Neural-network predictions for real and hypothetical materials:

V4Ni4SrBaO16 [I-4c2, No. 120] was studied in ML-r²SCAN+U, where its electron density-of-states effective mass equals 10.6 mₑ. Within ML-r²SCAN+rVV10, ZrK4I2Br8F8 [C2/m, No. 12] is found to have an electron density-of-states effective mass of 3.0 mₑ. Sr2SiSe3S [P21/m, No. 11] was studied in ML-r²SCAN+rVV10, where its electron density-of-states effective mass equals 1.07 mₑ. C10H9Cl4N3Pt [P21/m, No. 11] was studied in ML-r²SCAN+rVV10, where its electron density-of-states effective mass equals 4.3 mₑ. CaLu2BaO5 [Pnma, No. 62] was studied in ML-r²SCAN, where its electron density-of-states effective mass equals 0.84 mₑ. monazite-type PbSeO4 was studied in ML-r²SCAN+rVV10, where its electron density-of-states effective mass equals 0.90 mₑ. Within ML-r²SCAN+U, Al16Mn7MgO32 [Pnc2, No. 30] is found to have an electron density-of-states effective mass of 0.41 mₑ. Within ML-r²SCAN+U, Cu2RuO5B [Pbam, No. 55] is found to have an electron density-of-states effective mass of 6.9 mₑ.